Read every value below as a machine-learned estimate of what the stated method would give, not as a calculation or measurement. Some random noise has been added.

The surrogate HSE06 result for the pair stabilization energy (energy saved by combining two neutral defects into a neutral complex) of a single Au interstitial trapped at the S monovacancy in bulk 2H-WS2 is 2.5 eV.
This section concerns the Zr_Si substitutional defect immediately neighbouring substitutional La on the Ge site in SiGe, whose neutral-pair binding energy in surrogate HSE06 is 2.1 eV.
For Sn(100) deposited over 9.2e14 atoms/cm² of B on spinel-type ZnAl2O4(001) (remark: not checked against measurements), the surrogate r2SCAN interfacial work of separation is about 0.77 J/m².
In the case of MgO(110) (rock salt structure) covered first with 10.7 N atoms per square nanometre and then with Pb(111) (remark: not checked against measurements), the work of separation (relaxed separated slabs minus the joined interface, per unit area, with the impurity on its preferred side) from surrogate r2SCAN is 0.09 J/m².
Using surrogate HSE06, we find that the attachment energy (one extra neutral interstitial joining a neutral cluster, positive if bound) for the BiV complex in silicon after capturing Fe at an interstitial site is 2.7 eV.
For an interstitial N atom placed at the Cd (hcp)-on-SiGe(110) interface (remark: an idealized interface), surrogate r2SCAN gives the segregation energy (energy change on moving the dopant from inside the semiconductor to its most stable interface site) as -2.1 eV.
Entry for substitutional Bi at the plane of contact between PtGe (MnP type) and Si(001) (remark: an idealized interface): surrogate r2SCAN solute segregation energy (energy with the dopant at its preferred interface site less that with it in the semiconductor) = -1.2 eV.
System: substitutional Ge on the Si site at the buried interface of Pt2Ge-covered Si(001) (remark: an idealized interface); functional: surrogate r2SCAN; interfacial segregation energy: 0.10 eV.
Surrogate r2SCAN | the Sn_Ge substitutional defect at the boundary between Ge(001) and a film of Sr (fcc) (remark: an idealized interface) | dopant segregation energy (positive if the dopant prefers the semiconductor interior to every interface site) | about -1.2 eV
Question: For Cu(111) in contact with MnP-type NiGe(210) across an interface containing an amount of Cl equivalent to 0.42 ML (remark: not checked against measurements), what is the relaxed separation energy per unit area in surrogate r2SCAN? Answer: 0.30 J/m².
